compound	symmetry	case	theory	remark	result
Ga0.3125Al0.6875As/ZnSe interface, strained to GaAs (110)	-	-	ML-HSE06 with spin–orbit coupling	this method failed a lab check	Ec(ZnSe) - Ec(Al0.6875Ga0.3125As) -0.31 eV
AuCsSi2Cl6	Pa-3, #205	-	ML-DFT (r2SCAN)	without LO-TO splitting	highest phonon wavenumber at q = 0 (without LO–TO splitting) 576 cm-1
largely disordered In3Ru on a-ZrO2	-	-	ML-DFT (r2SCAN)	a learned potential made the glass; this method failed a lab check	EWF 3.98 eV
SrBa2TeO6	R-3, #148	point defect Ge(Te), in the growth that favours it most	ML-r²SCAN with HSE06 band edges	further charges may be stable	ΔHf (EF = E_VBM + Eg/2) 1.50 eV
crystalline Nb3Ta on a-SiO2	-	-	ML-DFT (r2SCAN)	a learned potential made the glass; this method failed a lab check	EWF 3.97 eV
Al0.9375In0.0625Sb/In0.1875Al0.8125As0.8125Sb0.1875 interface, strained to GaSb (001)	-	-	ML-HSE06 with spin–orbit coupling	this method failed a lab check	Ev(In0.0625Al0.9375Sb) - Ev(In0.1875Al0.8125As0.8125Sb0.1875) 0.29 eV
a-NbYO4 deposited on 1L WSe2	-	-	ML-r²SCAN with hybrid band edges	a learned potential made the glass; this method failed a lab check	ΔEc (NbYO4 relative to WSe2) 0.80 eV
strontium orthogermanate	P2_1/c, #14	-	ML-DFT (r2SCAN)	-	average LTC at 300 K excluding isotope scattering, from r2SCAN Boltzmann transport calculations 1.90 W/m·K
β-Ga1.75In0.25O3/β-Ga0.5Al1.5O3 interface, strained to β-Al0.25In0.5Ga1.25O3 (010)	-	-	an ML model of a dielectric-dependent hybrid with spin–orbit coupling	this method failed a lab check	Ev(β-In0.25Ga1.75O3) - Ev(β-Al1.5Ga0.5O3) 0.10 eV
cesium dihydrogen phosphate	Fdd2, #43	-	ML-DFT (r2SCAN)	-	modulus of elasticity in shear 11.4 GPa
RbGaAl2Cl8	P-3m1	-	ML-r²SCAN+rVV10	-	formation enthalpy -1.79 eV atom⁻¹
a-Si0.9Er0.1O1.67N0.19 deposited on 1L MoS2	-	-	ML-r²SCAN with hybrid band edges	a learned potential made the glass; this method failed a lab check; 4f levels left out	ΔEc (Si0.9Er0.1O1.67N0.19 relative to MoS2) 2.86 eV
KTlCl6	P2/m, #10	-	ML-r²SCAN+rVV10	-	estimated electronic band gap 1.88 eV
melt-quenched amorphous GaAsTe (atomic ratio Ga:As:Te = 22:30:48)	-	-	ML-DFT (r2SCAN)	a learned potential made the glass	static dielectric constant 19.0
Pb2SeS	Pmc21	-	ML-hybrid DFT (HSE06)	-	estimated electronic band gap 1.22 eV
melt-quenched amorphous Te18.2Si11.4Ti2.4Al1.7O66.4	-	-	ML-r²SCAN+rVV10	a learned potential made the glass	mass density 4.33 g cm⁻³